Cu<sub>3</sub>LiW<sub>4</sub>Mo<sub>2</sub>Se<sub>8</sub> [P-1], neutral selenium monovacancy (V<sub>Se</sub>); ML-r2SCANh; vacancy-induced change in total magnetic moment 0.001 μB
Si<sub>4</sub>H<sub>6</sub>S<sub>2</sub>N<sub>2</sub> [Pc]; ML-r2SCAN meta-GGA; r2SCAN band gap without spin-orbit coupling 4.58 eV
Hf<sub>3</sub>Zr<sub>2</sub>ScMn<sub>9</sub>Al [Pm]; ML-r2SCAN meta-GGA; largest sphere-integrated spin magnetisation 3.26 μB
nitrogen oxide trifluoride [Cmc2<sub>1</sub>]; ML-r2SCAN+rVV10; predicted smallest direct gap 6.14 eV